# ML estimates for materials that may not exist (not calculations)

- Sn(AsO3)4 (P-1, no. 2): ML-r2SCAN+rVV10 K0 56 GPa
- V12Al3C8 (P63/mcm), (0001) surface: ML-DFT (r2SCAN) surface energy per unit area 2.44 J m⁻²